Surrogate-model predictions

| Compound | Space group | Case | Functional | Remark | Result |
|---|---|---|---|---|---|
| monoclinic HfO2 | - | empty Hf lattice site in the first coordination shell of the Li_Hf substitutional defect | surrogate HSE06 | shallow levels aren't counted | position of the -1/-3 level above the VBM 1.92 eV |
| 3C-SiC | F-43m | Ti on Si's site next to interstitial vanadium (V, which isn't a vacancy) | ML-HSE06 hybrid DFT | shallow levels aren't counted | (+2/+3) level relative to the valence band maximum 0.47 eV |